Machine-learning estimates, not calculations

{"formula": "KBrO₃(112̄0) with a LaAsTe(100) overlayer", "xc": "estimated r²SCAN+rVV10", "separation work [J/m2]": 0.7}
{"formula": "MgBr₂(0001) with a CeO₂(111) overlayer", "xc": "estimated r²SCAN+rVV10", "separation work [J/m2]": 0.32}